Rough figures, taken from calculations and perturbed at random

Within approximate hybrid DFT (HSE06), a Ge-site vacancy adjacent to an interstitial H atom in zinc-blende SiGe (F4̄3m, no. 216) (compositionally ordered alloy) (remark: v_Ge–H_i(-1) can rearrange into a lower defect; v_Ge(0) can rearrange into a lower defect) is found to have a pair binding energy (V_Ge⁰ + Hᵢ⁻ -> (V_Ge-Hᵢ)⁻, isolated defects minus complex) of 2.11 eV.